At the ML-r2SCAN+rVV10 with HSE06 band edges level, the rhombohedral MoS2(0001)/MgSb2O6(100) interface shows a barrier height for holes going from MoS2 to MgSb2O6 of 3.2 eV. At the ML-r2SCAN+rVV10 with HSE06 band edges level, the InGaO3(0001)/BaF2(111) interface shows a barrier height for holes going from InGaO3 to BaF2 of 2.1 eV. According to ML-r2SCAN+rVV10 with HSE06 band edges, the Sr2Ge(001)/NiO(100) interface has a barrier height for holes going from Sr2Ge to NiO of 2.3 eV. At the ML-r2SCAN+rVV10 with HSE06 band edges level, the CaAgP(10-10)/Li3P(10-11) interface shows a barrier height for holes going from CaAgP to Li3P of 1.3 eV. According to ML-r2SCAN+rVV10 with HSE06 band edges, the NiWO4(120)/KBr(110) interface has a barrier height for holes going from NiWO4 to KBr of -0.3 eV. According to ML-r2SCAN+rVV10 with HSE06 band edges, the SrMg2Sb2(0001)/P(010) interface has a barrier height for holes going from SrMg2Sb2 to P of 0.2 eV. At the ML-r2SCAN+rVV10 with HSE06 band edges level, the Cu2O(111)/NaInSe2(11-20) interface shows a barrier height for holes going from Cu2O to NaInSe2 of 0.8 eV. According to ML-r2SCAN+rVV10 with HSE06 band edges, the BaAu2P4(001)/Au2O3(100) interface has a barrier height for holes going from BaAu2P4 to Au2O3 of 1.1 eV. At the ML-r2SCAN+rVV10 with HSE06 band edges level, Fm-3m Li2S(111) on P-62m CaAgAs(0001) shows a barrier height for holes going from Li2S to CaAgAs of -3.3 eV. According to ML-r2SCAN+rVV10 with HSE06 band edges, the AlSb(110)/CuInSe2(101) interface has a barrier height for holes going from AlSb to CuInSe2 of 0.3 eV. At the ML-r2SCAN+rVV10 with HSE06 band edges level, the Cu2ZnSnS4(100)/FeP2(101) interface shows a barrier height for holes going from Cu2ZnSnS4 to FeP2 of 0.1 eV. At the ML-r2SCAN+rVV10 with HSE06 band edges level, Pmc21 AlInN2(010) [wurtzite (10-10)] on I4/mcm SrS2(112), fit 2 shows a barrier height for holes going from AlInN2 to SrS2 of -1.0 eV. At the ML-r2SCAN+rVV10 with HSE06 band edges level, the NiO(100)/cubic CdS(110) interface shows a barrier height for holes going from NiO to CdS of 0.4 eV. According to ML-r2SCAN+rVV10 with HSE06 band edges, the rhombohedral InSe(0001)/Ag3PSe4(010) interface has a barrier height for holes going from InSe to Ag3PSe4 of 0.0 eV. According to ML-r2SCAN+rVV10 with HSE06 band edges, P-3m1 SnSe2(0001) on Pna21 BiInO3(110), fit 2 has a barrier height for holes going from SnSe2 to BiInO3 of 0.0 eV. At the ML-r2SCAN+rVV10 with HSE06 band edges level, the Mg3Nb6O11(11-20)/La2Hf2O7(110) interface shows a barrier height for holes going from Mg3Nb6O11 to La2Hf2O7 of 3.4 eV.